Crystal & Theory & Remark & Work of separation [J/m²] \\
\hline
L12 trinickel silicide (110)/cubic rubidium telluride (111) interface & ML-r2SCAN+rVV10 & this method failed a lab check & 1.1 \\